Compound & Method & Unrelaxed work of adhesion [J/m^2] \\
\hline
1L-WSe2 in contact with Ag(110) & ML-r2SCAN+rVV10 & 0.69 \\